Surrogate-model predictions

- monoclinic ScNbO₄(010) with an orthorhombic Mg₂SiO₄(010) overlayer: estimated r²SCAN+rVV10 W_sep 1.7 J/m^2
- monoclinic BiVO₄(010) with a cubic HfMo₂(110) overlayer: estimated r²SCAN+rVV10 (remark: this method failed a lab check: work of separation) W_sep 3 J/m^2
- Ca(111) bonded to C-terminated Ti₃AlC(111) (antiperovskite type): estimated r²SCAN+rVV10 (remark: this method has passed no lab check, and failed one on pairs that react) W_sep 2.6 J/m^2
- CoAl(110) on Cu2O(111) (cuprite structure): estimated r²SCAN+rVV10 (remark: this method failed a lab check: a work of adhesion's change between two substrates) W_sep 2.4 J/m^2
- trigonal Mg₃Nb₆O₁₁(101̄0) with a tetragonal Ba₂SnO₄(001) overlayer: estimated r²SCAN+rVV10 W_sep 1.2 J/m^2
- tetragonal ZnSiAs₂(101) with a tetragonal Sr₂ZnN₂(110) overlayer: estimated r²SCAN+rVV10 W_sep 0.9 J/m^2
- rhombohedral NaInSe₂(112̄0) with a cubic Co₂FeSi(111) overlayer: estimated r²SCAN+rVV10 (remark: this method failed a lab check: work of separation) W_sep 1.8 J/m^2
- cubic YPd₃(100) with a cubic Ni₃Si(110) overlayer: estimated r²SCAN+rVV10 W_sep 3.6 J/m^2
- monoclinic Al₂O₃(100) with an orthorhombic ZrSi₂(010) overlayer: estimated r²SCAN+rVV10 (remark: this method failed a lab check: work of separation) W_sep 1 J/m^2
- cubic NaCl(110) with a cubic YbIn(100) overlayer: estimated r²SCAN+rVV10 (remark: this method failed a lab check: work of separation) W_sep 0.6 J/m^2
- cubic Pd(111) with an orthorhombic Co₂Si(100) overlayer: estimated r²SCAN+rVV10 W_sep 4.2 J/m^2
- tetragonal ScVO₄(101) with a tetragonal TaAs(001) overlayer: estimated r²SCAN+rVV10 (remark: this method failed a lab check: work of separation) W_sep 2.2 J/m^2